Rb6YAs3F27 (space group Cmce) by ML-HSE06 => predicted electronic band gap 2.8 eV